Surrogate-model predictions

a film of rhombohedral Y2C(0001) on orthorhombic Cu2SnTe3(101) was studied in ML-r²SCAN+rVV10, where its ideal work of separation (W_sep) equals 1.97 J/m2.